Estimates, from a fitted model

# ML-estimated band gap [eV]; ML-estimated bulk modulus [GPa]; ML-estimated highest phonon frequency [cm^-1]; ML-estimated melting point [kelvin]
Al0.43In0.57N: 2.5, 162, 741, 1970
Cd3In2Hg12Te17S: 0.36, 41.7, 226, 921
Ba2NbGaO6: 3.7, 159, 774, 2057
KYb(PS3)2: 1.9, 26.6, 586, 1081
Bi2Te0.48S2.52: 0.44, 38.7, 248, 1008
Ba0.92Eu0.08In2Te4: 1.3, 21.8, 192, 1125
Cs4Ca0.06Pb0.94Br6 (space group R-3c): 4.0, 10.4, 133, 851
Tl3SbO3: 2.1, 23.9, 567, 760
Na4Mg(MnSe3)2: 2.0, 31.1, 298, 1042
Nd5Cd6O4Cl7 (space group Imma): 2.7, 53, 453, 1128
KGeF3 (space group P21/m): 5.1, 18.3, 562, 576
YbBiS3: 1.1, 54, 305, 1443
Ni2Ge0.94Pb0.06O4: 3.3, 203, 753, 1943
K3Rb2Zr4Cl23: 4.4, 12.0, 363, 769
La3.85Tb0.15InSbS9: 2.1, 56, 368, 1516
Sr4.71GaSn1.29O8: 4.0, 104, 667, 1892